Predictions of a model fitted to DFT

BaDy2Al2Ga2Sn (P4/mmm) was studied in ML-r²SCAN, where its energy of formation equals -0.5 eV per atom.
Within ML-r²SCAN, SrLaPt4Si2 (P-6m2) is found to have an energy of formation of -1.1 eV per atom.